Compound; Space group; Case; Functional; Remark; Result
amorphous SiO2/HfO2 with a mixed-oxide dipole layer (75% Be, 25% Te); -; -; ML-r2SCAN meta-GGA; "a learned potential made the glass; this method failed a lab check; the HfO2 is largely crystalline"; threshold shift -0.11 V
monoclinic AgRu2Ba2; Pm; -; ML-r2SCAN meta-GGA; -; bulk modulus 42 GPa
tetragonal Al2GeSe; I-42d; magnesium at the aluminum position; ML-r2SCAN with HSE06 band edges; further charges may be stable; transition level above valence band (0/-1) 0.7 eV
Na3Bi3I4Br8; Pc; (001) surface; ML-r2SCAN+rVV10; -; ionization potential 7.0 eV
InSe(0001) [P63/mmc] with a TiN(100) [Fm-3m] overlayer; -; -; ML-r2SCAN+rVV10 with HSE06 band edges; this method failed a lab check; electron barrier -0.4 eV
NaTaO3/LaScO3 heterojunction, pseudomorphic on NaNbO3(001); -; -; an ML model of a dielectric-dependent hybrid + SOC; this method failed a lab check; hole barrier from the first layer into the second -0.5 eV
orthorhombic ZnAg2SiSe4; Pmn21; T/K = 300; ML-r2SCAN meta-GGA; -; isotopically pure lattice thermal conductivity 0.7 W/(m K)
tetragonal VCa5Li5GeN8; P4mm; -; ML-r2SCAN meta-GGA; -; mean lattice thermal conductivity with one isotope of each element at 300 K by the Boltzmann equation in r2SCAN 4 W/(m K)
Cu2Hg2Zn2GeS7; Imm2; -; ML-r2SCAN meta-GGA; -; electronic permittivity by r2SCAN 9
P63/mmc Ta2AlC(0001) on F-43m TmNiSb(110); -; -; ML-r2SCAN+rVV10 with HSE06 band edges; "this method failed a lab check; 4f levels left out"; electron barrier 0.1 eV
Ru(0001)/TiO2-terminated BaTiO3(001) stack; -; -; ML-r2SCAN+rVV10; this method failed a lab check; work of separation 2.1 J/m²
trigonal BiSr3BaSb2; P3m1; -; ML-r2SCAN+rVV10; -; energy of formation -1.2 eV per atom
In0.1875Ga0.8125As0.5625P0.4375/GaAs1−xPx (x = 0.1875) heterojunction, pseudomorphic on Ge(110); -; -; ML-HSE06 + SOC; this method failed a lab check; hole barrier from the first layer into the second -0.1 eV
tetragonal Mg3BN3; P4/mmm; sodium interstitial, defect formation energy minimized over growth conditions; ML-r2SCAN with HSE06 band edges; further charges may be stable; formation energy with Fermi level in mid gap 2.5 eV
orthorhombic GeS2(010) slab; Ibam; from the bulk band edges; ML-r2SCAN+rVV10; -; ionization potential 6.5 eV
In0.5625Ga0.4375As0.3125P0.6875/GaAs1−xPx (x = 0.1875) heterojunction, pseudomorphic on In0.4375Ga0.5625P(001); -; -; ML-HSE06 + SOC; this method failed a lab check; hole barrier from the first layer into the second -0.1 eV